Throughout this document, values are a machine-learned model's estimates of what the named functional would produce, not calculations or measurements. Some random noise has been added.

The ML-r2SCAN functional places the relaxed separation energy per unit area for a film of Bi(0001) on YB6(111) (calcium hexaboride structure) with F at 2.6 atoms per nm² at the interface (remark: not checked against measurements) at 0.0 J/m².
We report the ML-r2SCAN+rVV10 film-substrate work of separation (including relaxation, with the impurity remaining on the surface where it is more stable) for AgMg(110) on ZrO2(111) (baddeleyite structure) with Al at 3.4 atoms per nm² trapped beneath the film (remark: this method failed a lab check: a work of adhesion's change between two substrates) as 1.17 J/m².
The table lists the ML-r2SCAN relaxed work of adhesion for Ta(110)/TiN(001) (rock salt structure) with 9.0 F atoms per square nanometre between film and substrate (remark: not checked against measurements) as about 0.6 J/m².
For reference, the ML-r2SCAN work of separation for rock salt-type ZrN(001) covered first with an amount of H equivalent to 1/3 ML and then with Ag(001) (remark: not checked against measurements) is 1.26 J/m2.
Applied to Pt3Sn(111) on CaF2(111) (fluorite structure) with 1.2e15 H atoms per square centimetre between them (remark: this method failed a lab check: a work of adhesion's change between two substrates), ML-r2SCAN+rVV10 gives the work of adhesion (energy per area to part the interface into relaxed surfaces, leaving the impurity where the energy is lower) as 0.41 J/m2.
The entry for Fe(110)/MgSiN2(100) (β-NaFeO2 structure) with N at a coverage of 0.36 ML between film and substrate (remark: this method failed its lab check) records the ML-r2SCAN+rVV10 relaxed adhesion energy (work per area to split the interface, minimized over which surface keeps the impurity) as 1.6 J/m2.
When Cu(111) on B-ended aluminium diboride-type NbB2(0001) with an amount of S equivalent to 0.31 ML between them (remark: not checked against measurements) is treated with ML-r2SCAN, the work of separation is about 0.43 J/m².
For the relaxed work of separation of the Ni(001)/zinc blende-type SiC(110) junction incorporating a sheet density of 1.2e15 F atoms per cm² (remark: this method failed its lab check), ML-r2SCAN+rVV10 yields 0.5 J/m².
Within the ML-r2SCAN approximation, the work of separation after relaxation for Sn(100) on MoSi-ended Mo3Si(001) (A15 structure) with S at 8.4 atoms per nm² trapped beneath the film (remark: not checked against measurements) takes the value 0.2 J/m².
For the Bi(0001)-on-wurtzite-type AlN(10-10) interface carrying S at 4.6 atoms per nm² (remark: this method failed its lab check), we find the ML-r2SCAN+rVV10 work of adhesion (energy per area to part the interface into relaxed surfaces, leaving the impurity where the energy is lower) to be about 0.7 J/m2.
